Estimates from a network trained on simulations for possibly hypothetical materials (not calculations)

Within ML-r²SCAN+U shifted to the HSE06 gap, monoclinic Ra2Cr2Ti4O13 (space group C2/m, No. 12) is found to have an estimated absorption onset energy minus bandgap of 0.19 eV.
Mo2Ir (space group Pnma) was studied in ML-r2SCAN, where its C11 equals 552 GPa.